| formula | symmetry | system | functional | remark | result |
|---|---|---|---|---|---|
| molybdenum diselenide monolayer/tantalum nitride (110) | - | - | ML-r²SCAN+rVV10 | - | unrelaxed work of separation 1.43 J/m² |
| triclinic F15H2NORb4Ti2 | P1, no. 1 | fluorine vacancy defect | ML-DD-RSH-CAM | further charges may be stable | transition level above valence band (0/-1) 7.33 eV |